K₃₆VAg₁₇Sb₁₈ in P-1 was studied in ML-r2SCAN, where its largest local moment equals 2.2 Bohr magnetons. Within ML-r2SCAN, spinel MnRh₂O₄ is found to have a largest local moment of 4 Bohr magnetons. Within ML-r2SCAN, NiCuAl in R3m is found to have a largest local moment of 0.19 Bohr magnetons. MnNi2 in Pnma was studied in ML-r2SCAN, where its largest local moment equals 3.6 Bohr magnetons. Within ML-r2SCAN+rVV10, L12 USn₃ is found to have a largest local moment of 2.5 Bohr magnetons. Within ML-r2SCAN, Th₄TaNb₄MoAs₂ in R-3m is found to have a largest local moment of 0.23 Bohr magnetons. Within ML-r2SCAN, Sc5Ta3Cu4Ge6 in P3m1 is found to have a largest local moment of 0.16 Bohr magnetons. MoCo₄P in P-62m was studied in ML-r2SCAN, where its largest local moment equals 1.5 Bohr magnetons.